Estimates for ideal, clean interfaces

Compound & Method & Remark & Work of separation [J/m²] \\
\hline
W(100) (Pm$\bar{3}$n)/Au(111) (Fm$\bar{3}$m) & ML-predicted r2SCAN+rVV10 & - & 3.95 \\
Fm-3m ThGe(100) on P63/mmc Os(0001) & ML-predicted r2SCAN+rVV10 & - & 3.63 \\
PbS(111) (Fm$\bar{3}$m)/CaMg$_{2}$As$_{2}$(0001) (P$\bar{3}$m1) & ML-predicted r2SCAN+rVV10 & - & 0.86 \\
V$_{2}$C(110) (Pbcn)/Y$_{2}$C(10$\bar{1}$4) (R$\bar{3}$m) & ML-predicted r2SCAN+rVV10 & - & 3.01 \\
Pm-3m FeRh(100) on Pm-3m NdB6(111) & ML-predicted r2SCAN+rVV10 & - & 3.14 \\
PtF$_{4}$(110) (Fdd2)/BiO$_{2}$(100) (C2/c) & ML-predicted r2SCAN+rVV10 & - & 0.5 \\
ScSi(010) (Cmcm)/BaO(100) (Fm$\bar{3}$m) & ML-predicted r2SCAN+rVV10 & this method failed a lab check: work of separation & 1.18 \\
NdSe(100) (Fm$\bar{3}$m)/C(0001) (P6$_{3}$/mmc) & ML-predicted r2SCAN+rVV10 & - & 0.42 \\